Estimates, from a fitted model

For each compound: ML-estimated nanoindentation hardness [GPa]; ML-estimated shear modulus [GPa]; ML-estimated coefficient of thermal conductivity [W/(m K)]; ML-estimated Debye temperature [K]
GaP6, 6.2 31 6.5 381
TiAl8Zn4, 5.4 53 25.4 434
La2Pt2O7 (Fd-3m, cubic), 9.9 73 5.3 395
Zr0.86Y0.14O1.926, 15.3 80 2.25 548
DyGaTe3 (Pnma, orthorhombic), 2.06 17 0.99 178
La5Al3, 2.25 23 4.09 204
K4Pb23, 0.52 10 13.6 106
Pt4.86Rh1.14, 0.79 74 53 256
TiMnFeCoNi, 4.09 66 15.7 388
ZrCoSi0.9N0.1, 12.4 100 6.2 446
Al3Ge, 2.32 33 67 381
Nd0.85Gd0.15Mg3, 1.57 24 17.8 281
Ti0.9Ta0.1C, 30.5 200 34.8 847